formula	space group	case	theory	energy to exchange two nearby atoms [eV]
NiRhAlZn	F-43m, no. 216	pair of Al_Ni and Ni_Al antisite defects, charge: 0	ML-r2SCAN meta-GGA	1.0
Sr6ScAl6Bi2RhO21	P1, no. 1	pair of Sr_Sc and Sc_Sr antisite defects, charge: 0	ML-r2SCAN meta-GGA	1.8